amorphous Ge–P–Se–S (30 at.% Ge, 7 at.% P, 28 at.% Se and 35 at.% S) by ML-r2SCAN with HSE06's shift (remark: a learned potential made the glass; this method failed a lab check) -> estimated optical band gap (Tauc) 1.8 eV